Predictions of a model fitted to DFT for possibly hypothetical materials (not calculations):

Formula & Space group & Functional & Result \\
\hline
Mg2SbN3 & Imm2 & ML-HSE06 & optical permittivity ε_opt 4.9 \\
MgAlAsS & R3m & ML-r2SCAN & electronic dielectric permittivity εel (r2SCAN meta-GGA) 5.7 \\
TlO(OH) & Pnma & ML-r2SCANh & optical permittivity ε_opt 4.9 \\
BePtO2 & Fddd & ML-r2SCAN & electronic dielectric permittivity εel (r2SCAN meta-GGA) 6.5 \\
Fr2GeSe4 & C2/m & ML-HSE06 & optical permittivity ε_opt 4.3 \\
Y9Ga5S21 & R3 & ML-r2SCAN and r2SCAN+rVV10 & optical permittivity ε_opt 6.4 \\
Nd2MgSnO6 & P2_1/c & ML-r2SCAN & optical permittivity ε_opt 4.1 \\
MgTi4O9 & C2/m & ML-HSE06 & optical permittivity ε_opt 4.6 \\
C12H12Br2FeN2O2 & P-1 & ML-HSE06 & optical permittivity ε_opt 3.1 \\
BeCdS2 & R3m & ML-HSE06+D3 & optical permittivity ε_opt 5.1 \\
Rb2Te2 & Pbam & ML-HSEsol & optical permittivity ε_opt 5.0 \\
Cs6PaSbO8 & R3m & ML-r2SCAN & electronic dielectric permittivity εel (r2SCAN meta-GGA) 3.3 \\
Ba3Sc2S6 & I4/mmm & ML-r2SCAN & optical permittivity ε_opt 5.3 \\
Ge16H14VN6S4 & P-1 & ML-HSE06 & optical permittivity ε_opt 6.0 \\
Na8PtO6 & R-3 & ML-r2SCAN & optical permittivity ε_opt 3.4 \\
Na2PdMoF7 & Cm & ML-HSE06 & optical permittivity ε_opt 2.5 \\
CsAl3(SO3)2F6 & P6_3mc & ML-r2SCAN & electronic dielectric permittivity εel (r2SCAN meta-GGA) 2.2 \\
LaYO3 & Pbca & ML-r2SCAN & electronic dielectric permittivity εel (r2SCAN meta-GGA) 4.2 \\
NaNpF6 & Fm-3m & ML-r2SCAN and HSE06 & optical permittivity ε_opt 1.9 \\
MnNbVO6 & Cc & ML-HSE06 & optical permittivity ε_opt 5.3 \\
MgCdSe2 & Pna21 & ML-HSEsol & optical permittivity ε_opt 5.0 \\
Na4InIr3S8 & R-3m & ML-r2SCAN and r2SCAN+rVV10 & optical permittivity ε_opt 7.6 \\
Ba2MoO5 & C2 & ML-r2SCAN & optical permittivity ε_opt 3.6 \\
K2S & Fm-3m & ML-r2SCAN and r2SCAN+rVV10 & optical permittivity ε_opt 2.9 \\
BaMn3(PO4)3 & Imma & ML-r2SCAN+U and PBEsol+U & optical permittivity ε_opt 4.2 \\
InNbO3 & Pbca & ML-r2SCAN & electronic dielectric permittivity εel (r2SCAN meta-GGA) 6.6 \\
RbMgH3 & P63/mmc & ML-r2SCAN & electronic dielectric permittivity εel (r2SCAN meta-GGA) 3.3 \\
RbLiAl8V2O18 & P-3m1 & ML-r2SCAN & electronic dielectric permittivity εel (r2SCAN meta-GGA) 2.9 \\
BaRu(BO3)2 & R-3 & ML-r2SCAN & optical permittivity ε_opt 4.6 \\
Sc2GeO4(CO3) & P-1 & ML-r2SCAN & optical permittivity ε_opt 3.8 \\
TiTa(PO4)3 & R3c & ML-r2SCAN & optical permittivity ε_opt 3.3 \\
Cs10In14Fe7Si4Te31 & P1 & ML-r2SCAN0 & optical permittivity ε_opt 6.7 \\